Learned estimates of DFT results for known or invented materials (not calculations).

1. tetragonal Ni<sub>22</sub>Ga<sub>3</sub>TiHf<sub>4</sub> [P4mm, No. 99]: ML-r²SCAN, quasi-harmonic to first order mean linear thermal expansion at 300 K by r2SCAN 10.3 10⁻⁶/K
2. monoclinic Al<sub>6</sub>Sr<sub>2</sub>Ba<sub>2</sub>O<sub>13</sub> [P2<sub>1</sub>, No. 4]: ML-r²SCAN, quasi-harmonic to first order mean linear thermal expansion at 300 K by r2SCAN 7.3 10⁻⁶/K
3. RbTlBi8H2Se8S6 [P21]: ML-r²SCAN+rVV10 mean linear thermal expansion at 300 K 17.9 ppm/K
4. hexagonal In<sub>2</sub>Ti<sub>2</sub>Y<sub>4</sub>O<sub>13</sub> [P-6, No. 174]: ML-r²SCAN, quasi-harmonic to first order mean linear thermal expansion at 300 K by r2SCAN 8.3 10⁻⁶/K
5. Li4CaAgBiO5 [Cm]: ML-r²SCAN mean linear thermal expansion at 300 K 13.8 ppm/K
6. tetragonal Tl<sub>2</sub>Zr<sub>3</sub>C<sub>3</sub> [P4<sub>2</sub>/n, No. 86]: ML-r²SCAN, quasi-harmonic to first order mean linear thermal expansion at 300 K by r2SCAN 8.4 10⁻⁶/K
7. cubic Co<sub>3</sub>Si [Im-3m, No. 229]: ML-r²SCAN, quasi-harmonic to first order mean linear thermal expansion at 300 K by r2SCAN 10.8 10⁻⁶/K
8. cubic AuScSb [F-43m, No. 216]: ML-r²SCAN, quasi-harmonic to first order mean linear thermal expansion at 300 K by r2SCAN 14.1 10⁻⁶/K
9. triclinic Zr<sub>2</sub>Ca<sub>4</sub>TeO<sub>11</sub> [P-1, No. 2]: ML-r²SCAN, quasi-harmonic to first order mean linear thermal expansion at 300 K by r2SCAN 8.2 10⁻⁶/K
10. cubic Cu<sub>3</sub>CoSi<sub>8</sub> [Pm-3m, No. 221]: ML-r²SCAN mean linear thermal expansion at 300 K 10.2 ppm/K
11. orthorhombic CaP<sub>2</sub>Se<sub>6</sub> [Fmmm, No. 69]: ML-r²SCAN, quasi-harmonic to first order mean linear thermal expansion at 300 K by r2SCAN 19.6 10⁻⁶/K
12. KNa3Hf2O6 [P63/mcm]: ML-r²SCAN, quasi-harmonic to first order mean linear thermal expansion at 300 K by r2SCAN 14.2 10⁻⁶/K
13. rhombohedral RhScBa<sub>3</sub>O<sub>6</sub> [R-3c, No. 167]: ML-r²SCAN mean linear thermal expansion at 300 K 11.0 ppm/K
14. orthorhombic AcHF<sub>4</sub> [Cmcm, No. 63]: ML-r²SCAN, quasi-harmonic to first order mean linear thermal expansion at 300 K by r2SCAN 15.5 10⁻⁶/K
15. Mn15Ir [Pm-3m]: ML-r²SCAN mean linear thermal expansion at 300 K 15.1 ppm/K
16. La3AlAgSe6 [R-3m]: ML-r²SCAN mean linear thermal expansion at 300 K 16.9 ppm/K
17. triclinic SnCrKS<sub>4</sub> [P-1, No. 2]: ML-r²SCAN+rVV10 mean linear thermal expansion at 300 K 15.1 ppm/K
18. Y2MgMnO6 [C2/m]: ML-r²SCAN, quasi-harmonic to first order mean linear thermal expansion at 300 K by r2SCAN 8.1 10⁻⁶/K
19. ScAg2 [Fd-3m]: ML-r²SCAN, quasi-harmonic to first order mean linear thermal expansion at 300 K by r2SCAN 15.8 10⁻⁶/K
20. K3Mn3Bi2 [P4/nmm]: ML-r²SCAN+rVV10, quasi-harmonic to first order mean linear thermal expansion at 300 K by r2SCAN 24.7 10⁻⁶/K
21. orthorhombic Ta<sub>2</sub>ZrC<sub>3</sub> [Fddd, No. 70]: ML-r²SCAN, quasi-harmonic to first order mean linear thermal expansion at 300 K by r2SCAN 5.8 10⁻⁶/K
22. CsV6Ag3C8 [Fm-3m]: ML-r²SCAN, quasi-harmonic to first order mean linear thermal expansion at 300 K by r2SCAN 9.4 10⁻⁶/K
23. orthorhombic NiZnHfO<sub>4</sub> [Imm2, No. 44]: ML-r²SCAN mean linear thermal expansion at 300 K 5.6 ppm/K
24. monoclinic BeB<sub>10</sub>CAs<sub>2</sub> [Cm, No. 8]: ML-r²SCAN, quasi-harmonic to first order mean linear thermal expansion at 300 K by r2SCAN 3.3 10⁻⁶/K
25. tetragonal Np<sub>3</sub>Tl<sub>4</sub>NaO<sub>12</sub> [I4mm, No. 107]: ML-r²SCAN mean linear thermal expansion at 300 K 11.1 ppm/K
26. Sr2InVO6 [Fm-3m]: ML-r²SCAN+U mean linear thermal expansion at 300 K 11.6 ppm/K
27. tetragonal V<sub>2</sub>ZnO<sub>4</sub>: ML-r²SCAN, quasi-harmonic to first order mean linear thermal expansion at 300 K by r2SCAN 5.5 10⁻⁶/K
28. tetragonal Zn<sub>4</sub>Pt<sub>5</sub>Hf [P4/mmm, No. 123]: ML-r²SCAN mean linear thermal expansion at 300 K 11.3 ppm/K
29. triclinic Zn<sub>9</sub>Ti<sub>4</sub>SiO<sub>19</sub> [P-1, No. 2]: ML-r²SCAN, quasi-harmonic to first order mean linear thermal expansion at 300 K by r2SCAN 6.5 10⁻⁶/K
30. LaCo3Ga2 [P6/mmm]: ML-r²SCAN+rVV10, quasi-harmonic to first order mean linear thermal expansion at 300 K by r2SCAN 13.5 10⁻⁶/K
31. orthorhombic WY<sub>2</sub>O<sub>6</sub> [P2<sub>1</sub>2<sub>1</sub>2<sub>1</sub>, No. 19]: ML-r²SCAN, quasi-harmonic to first order mean linear thermal expansion at 300 K by r2SCAN 7.3 10⁻⁶/K
32. rhombohedral Fe<sub>2</sub>NbGeN [R-3m, No. 166]: ML-r²SCAN mean linear thermal expansion at 300 K 9.8 ppm/K